Within ML-r2SCAN+rVV10, K3InS3 (C2/m) is found to have a cohesion energy of 3.3 eV/atom.

Within ML-r²SCAN, Ni$_3$ZnGa$_2$ (P6/mmm) is found to have a cohesion energy of 3.8 eV/atom.

Mo$_4$Fe$_4$Sn$_3$Sb (P-43m) was studied in ML-r2SCAN+rVV10, where its cohesion energy equals 4.6 eV/atom.

C$_{14}$H$_7$Cl$_2$FN$_2$O$_3$ (P-1) was studied in ML-r2SCAN+rVV10, where its cohesion energy equals 5.3 eV/atom.

Within ML-r²SCAN, Ba5Ca2Gd4Hf2Zr2O21 (P-1) is found to have a cohesion energy of 6.7 eV/atom.

Cs2Tl4Pt3O9 (P21) was studied in ML-r²SCAN, where its cohesion energy equals 3.9 eV/atom.

Within ML-r2SCAN+rVV10, Bi<sub>2</sub>CeCs<sub>2</sub>S<sub>6</sub> (C2/m) is found to have a cohesion energy of 3.9 eV/atom.

Within ML-r²SCAN, Zr$_4$In$_3$ (P6/mmm) is found to have a cohesion energy of 4.6 eV/atom.

Mg$_2$SrO$_3$ (Imm2) was studied in ML-r²SCAN, where its cohesion energy equals 5.2 eV/atom.

Within ML-r2SCAN+rVV10, C$_{14}$H$_{18}$N$_2$OS (P-1) is found to have a cohesion energy of 4.7 eV/atom.

Ti$_5$CN$_4$ (R3m) was studied in ML-r²SCAN, where its cohesion energy equals 6.8 eV/atom.

Hf$_8$AgPd$_2$Pt$_4$Au (C222) was studied in ML-r²SCAN, where its cohesion energy equals 6.4 eV/atom.

LiCdGaSb$_2$ (P-3m1) was studied in ML-r²SCAN, where its cohesion energy equals 2.3 eV/atom.

SrAu$_2$Zn (R3m) was studied in ML-r²SCAN, where its cohesion energy equals 3.1 eV/atom.

Within ML-r2SCAN+rVV10, SrMgSn2O6 (R3) is found to have a cohesion energy of 5.2 eV/atom.

Within ML-r²SCAN, Y$_4$MgRh (F-43m) is found to have a cohesion energy of 4.4 eV/atom.